Estimates, from a fitted model

Columns: ML-estimated melting point [kelvin]; ML-estimated total thermal conductivity [W/mK]; ML-estimated incompressibility [gigapascals]; ML-estimated volume per atom [Å^3]; ML-estimated enthalpy of formation from the elements [eV/atom]
RbPrP₂S₆ is 1107 0.8 27.3 24.6 -1.20
rubidium lanthanum oxide (Rb₃LaO₆) is 1104 0.9 37.5 19.89 -1.78
CaPbBr₂Cl₂ is 780 0.52 26.8 28.7 -1.77
K₂ZrC₆Cl₁₂ is 518 1.1 9.1 24.6 -0.95
K8CeO6 is 1195 2.0 42.0 20.2 -1.92
Rb₃Pd₂W₆Br₃Cl₁₈ is 725 0.9 17.7 26.5 -1.15
Y₆SbTe₄As₃S₂ is 1715 1.1 66 25.6 -1.55
intermetallic Zr₂Ni₃ is 1423 10 145 15.12 -0.49
potassium rubidium aluminum fluoride (KRbAlF₅) is 1038 1.5 30.3 16.51 -3.54
intermetallic Zr₂Sn₃Mo is 1732 5.4 113 21.1 -0.49
gadolinium aluminum sulfide (GdAlS₃) is 1528 1.3 78 20.4 -1.85
CsEr₂Ir₂RhO₉ is 1637 2.3 144 12.96 -2.06
intermetallic TiRh₅ is 1985 44 247 14.01 -0.39
intermetallic CoFe₂ is 1736 110 171 11.74 -0.08
Bi2Rh3OSe is 1213 4.6 111 18.38 -0.49
SMn6 is 1467 5.7 109 13.02 -0.28
TiSiS is 1792 19 140 14.83 -1.13
NI₃ is 306 1.1 8.4 36.8 0.35
cerium arsenide (Ce₃As₇) is 1648 1.9 73 23.1 -1.08